Estimated by a model fitted to DFT

At the estimated r²SCAN+rVV10 level, the Nb$_{3}$Au(100) [Pm-3n]/TbMg(100) [Pm-3m] interface shows a W$_{sep}$ of 3.36 J m⁻².
At the estimated r²SCAN+rVV10 level, the ZrC(100) [Fm-3m]/MgBr$_{2}$(0001) [P-3m1] interface (remark: this method failed a lab check: work of separation) shows a W$_{sep}$ of 0.36 J m⁻².